# Approximate values from a learned model for materials that may not exist

When amorphous titanium-aluminum-arsenic (70 at.% Ti, 21 at.% Al and 9 at.% As) is calculated with ML-r²SCAN (remark: a learned potential made the glass), the low-frequency dielectric constant is 17. We ran ML-r²SCAN on non-crystalline gallium-silver-phosphorus-tellurium (13 at.% Ga, 9 at.% Ag, 27 at.% P and 51 at.% Te) (remark: a learned potential made the glass) and found that its low-frequency dielectric constant is 25. We ran ML-r²SCAN on amorphous Nb61Al39 oxide (remark: a learned potential made the glass) and found that its low-frequency dielectric constant is 16. When amorphous Nb90Al10 oxynitride with 22% N is calculated with ML-r²SCAN (remark: a learned potential made the glass), the low-frequency dielectric constant is 26.